Machine-learning estimates for materials that may not exist (not first-principles results).

We ran ML-r2SCAN with HSE06's shift on amorphous Bi19.5Ge12.7La5.2O62.5 (remark: a learned potential made the glass; this method failed a lab check) and found that its predicted Tauc gap is 3.7 eV.
When Mo(110) on MgTiO3(10−14) (ilmenite structure) is calculated with ML-r2SCAN+rVV10 with HSE06 band edges, the electron barrier is 0.9 eV.